ML estimates for known or invented materials.

a-Hf₂₁.₄Zn₁₂.₂In₄.₆O₆₁.₈ by ML-r²SCAN+rVV10 (remark: a learned potential made the glass) -> formation energy E_f -3.0 eV/atom
amorphous Ga42Zn40Hf18 oxide by ML-r²SCAN+rVV10 (remark: a learned potential made the glass) -> formation energy E_f -2.2 eV/atom
amorphous Ta84Zr11Si5 by ML-r²SCAN (remark: a learned potential made the glass) -> formation energy E_f 0.1 eV/atom
iron-nickel-silicon-boron amorphous alloy (59 at.% Fe, 16 at.% Ni, 13 at.% Si and 12 at.% B) by ML-r²SCAN (remark: a learned potential made the glass) -> formation energy E_f -0.1 eV/atom
a-Si₂₇.₂Ca₉.₉Al₆.₁O₂₃.₃N₃₃.₅ by ML-r²SCAN+rVV10 (remark: a learned potential made the glass) -> formation energy E_f -2.0 eV/atom
amorphous Ta46As39Zn15 oxide by ML-r²SCAN+rVV10 (remark: a learned potential made the glass) -> formation energy E_f -2.3 eV/atom
a-P₃₁.₅O₄₇.₉N₂₀.₅ by ML-r²SCAN+rVV10 (remark: a learned potential made the glass) -> formation energy E_f -1.8 eV/atom
amorphous Mg32Ta29In25Hf14 oxide by ML-r²SCAN+rVV10 (remark: a learned potential made the glass) -> formation energy E_f -2.9 eV/atom
amorphous germanium-antimony-tellurium (4 at.% Ge, 11 at.% Sb and 85 at.% Te) by ML-r²SCAN+rVV10 (remark: a learned potential made the glass) -> formation energy E_f 0.1 eV/atom
hafnium-cobalt-chromium-nickel amorphous alloy (33 at.% Hf, 33 at.% Co, 17 at.% Cr and 17 at.% Ni) by ML-r²SCAN (remark: a learned potential made the glass) -> formation energy E_f 0.0 eV/atom
amorphous Si57Al43 oxynitride with 30% N by ML-r²SCAN+rVV10 (remark: a learned potential made the glass) -> formation energy E_f -2.4 eV/atom
a-Al₃₀.₄B₆.₈Y₂.₈O₆₀ by ML-r²SCAN+rVV10 (remark: a learned potential made the glass) -> formation energy E_f -3.2 eV/atom
a-Si₁₅.₄Al₁₅.₄Mg₇.₇O₆₁.₅ by ML-r²SCAN+rVV10 (remark: a learned potential made the glass) -> formation energy E_f -3.1 eV/atom
a-Al₁₉.₃B₁₆.₅Hf₃.₅O₆₀.₇ by ML-r²SCAN+rVV10 (remark: a learned potential made the glass) -> formation energy E_f -3.0 eV/atom
amorphous indium-antimony-selenium (9 at.% In, 66 at.% Sb and 25 at.% Se) by ML-r²SCAN+rVV10 (remark: a learned potential made the glass) -> formation energy E_f -0.1 eV/atom
cobalt-silicon-boron amorphous alloy (83 at.% Co, 7 at.% Si and 10 at.% B) by ML-r²SCAN (remark: a learned potential made the glass) -> formation energy E_f 0.0 eV/atom
amorphous Hf47Fe33Lu20 oxynitride with 50% N by ML-r²SCAN+rVV10 (remark: a learned potential made the glass) -> formation energy E_f -2.3 eV/atom
amorphous Si78Al17Zr5 oxynitride with 44% N by ML-r²SCAN+rVV10 (remark: a learned potential made the glass) -> formation energy E_f -2.1 eV/atom
amorphous Co56B44 by ML-r²SCAN (remark: a learned potential made the glass) -> formation energy E_f 0.0 eV/atom
amorphous N66Si24H10 at 2.204 g/cm³ by ML-r²SCAN+rVV10 (remark: a learned potential made the glass) -> formation energy E_f -0.6 eV/atom
amorphous zirconium-nickel-nitrogen (55 at.% Zr, 20 at.% Ni and 25 at.% N) by ML-r²SCAN (remark: a learned potential made the glass) -> formation energy E_f -0.9 eV/atom
amorphous silicon-boron-phosphorus (33 at.% Si, 36 at.% B and 31 at.% P, density 2.035 g/cm³) by ML-r²SCAN+rVV10 (remark: a learned potential made the glass) -> formation energy E_f 0.2 eV/atom
amorphous Si53Al47 oxynitride with 28% N by ML-r²SCAN+rVV10 (remark: a learned potential made the glass) -> formation energy E_f -2.5 eV/atom
a-Si₂₉.₂Y₅.₈Al₁.₅O₅₁.₄N₁₂.₁ by ML-r²SCAN+rVV10 (remark: a learned potential made the glass) -> formation energy E_f -2.7 eV/atom